Surrogate-model predictions

{"formula": "Ge", "case": "Nb substituting Ge and migrating via a Ge vacancy, q = -1, diamond-cubic", "xc": "surrogate r2SCAN", "hopping barrier for long-range diffusion [eV]": 1.45}
{"formula": "ordered Si₀.₅Ge₀.₅", "sg": "F4̄3m", "case": "diffusion of interstitial vanadium, ordered zinc-blende, q=-1", "xc": "surrogate r2SCAN", "migration barrier [eV]": 1.34}
{"formula": "Al2O3", "sg": "R-3c", "case": "substitutional Re on the Al sublattice diffusing with a Al vacancy, q = -1, corundum", "xc": "ML-r2SCAN", "migration barrier [eV]": 3.15}
{"formula": "GaSb", "case": "S interstitial in charge state +2, zinc-blende", "xc": "surrogate r2SCAN", "activation energy for migration [eV]": 1.02}
{"formula": "Sc2O3", "case": "S on the O site paired with a O vacancy [0], bixbyite", "xc": "ML-r2SCAN", "kinetic barrier to long-range diffusion [eV]": 3.06}
{"formula": "HfSiO4", "sg": "I41/amd", "case": "interstitial Cu diffusion, zircon-type, charge 0", "xc": "surrogate HSE06", "diffusion barrier [eV]": 0.17}
{"formula": "tetragonal SrTiO3", "case": "interstitial Zr atoms, q = +2", "xc": "ML-r2SCAN", "energy barrier for diffusion (excluding formation) [eV]": 1.76}
{"formula": "Y3Al5O12", "sg": "Ia-3d", "case": "Cl_O with a neighbouring V_O with charge +3, garnet", "xc": "surrogate r2SCAN", "diffusion barrier [eV]": 1.83}
{"formula": "wurtzite BeO", "case": "interstitial As atom, q = -1", "xc": "ML-estimated r2SCAN", "migration energy [eV]": 1.29}
{"formula": "orthorhombic YF3", "case": "Pd interstitial in the +2 charge state", "xc": "ML-predicted r2SCAN", "hopping barrier for long-range diffusion [eV]": 1.68}
{"formula": "4H-SiC", "case": "Zr on the C site paired with a C vacancy in charge state -2", "xc": "surrogate r2SCAN", "migration barrier [eV]": 4.55}
{"formula": "GeO2", "sg": "P3121", "case": "migration of interstitial C, α-quartz, charge +2", "xc": "surrogate HSE06", "migration barrier [eV]": 1.26}
{"formula": "In2O3", "case": "Nb_In–V_In pair [-1], bixbyite", "xc": "surrogate HSE06", "rate-limiting migration barrier [eV]": 3.15}
{"formula": "ZnO", "case": "Zr on the Zn site paired with a Zn vacancy with charge 0, wurtzite", "xc": "estimated r2SCAN", "migration enthalpy [eV]": 1.49}
{"formula": "C54 TiSi2", "case": "Be_Ti-V_Ti pair", "xc": "ML-predicted r2SCAN", "migration barrier [eV]": 3.26}
{"formula": "La2O3", "sg": "P-3m1", "case": "migration of interstitial tantalum, hexagonal, charge +5", "xc": "ML-estimated r2SCAN", "hopping barrier for long-range diffusion [eV]": 1.82}
{"formula": "AlN", "case": "Fe on interstitial sites, q = +3, wurtzite", "xc": "estimated HSE06", "migration energy [eV]": 2.11}
{"formula": "Pt", "case": "Ag_Pt + V_Pt complex, fcc", "xc": "ML-r2SCAN", "migration barrier [eV]": 1.54}
{"formula": "LiTaO3", "sg": "R3c", "case": "interstitial Ru atom carrying total charge +4, rhombohedral", "xc": "surrogate HSE06", "hopping barrier for long-range diffusion [eV]": 2.41}
{"formula": "tetragonal ZrO2", "case": "Sr on Zr moving with a neighbouring V_Zr in charge state -6", "xc": "ML-r2SCAN", "long-range migration barrier [eV]": 3.08}
{"formula": "TiO2", "sg": "P42/mnm", "case": "interstitial P atoms, q = +3, rutile", "xc": "ML-predicted HSE06", "migration energy [eV]": 1.27}
{"formula": "WS2", "sg": "P63/mmc", "case": "Si(i)(0), bulk 2H", "xc": "ML-r2SCAN", "kinetic barrier to long-range diffusion [eV]": 1.11}
{"formula": "rutile SnO2", "case": "Fe atom at an interstitial site, q = +4", "xc": "ML-HSE06", "long-range migration barrier [eV]": 1.18}
{"formula": "BAs", "case": "B-site Mo with an adjacent B vacancy carrying total charge -1, zinc-blende", "xc": "estimated r2SCAN", "migration barrier [eV]": 3.56}